Surrogate-model predictions

ML-r2SCAN+rVV10 run on Pm-3n Nb₃Sn (110)/Ibam Ba₂ZnBi₂ (010) stack (remark: this method failed a lab check: work of separation) finished: interfacial work of separation = 1.47 J m-2
ML-r2SCAN+rVV10 run on P63/mmc ScTe(10-10) on I4/m Ga2Te5(100) (remark: this method failed a lab check: work of separation) finished: interfacial work of separation = 0.29 J m-2
ML-r2SCAN+rVV10 run on P6/mmm SrPd₅ (0001)/Pmmn CuTe (001) stack finished: interfacial work of separation = 1.58 J m-2
ML-r2SCAN+rVV10 run on P6₃22 Ni₃N (0001)/Fm-3m ZrC (100) stack finished: interfacial work of separation = 3.39 J m-2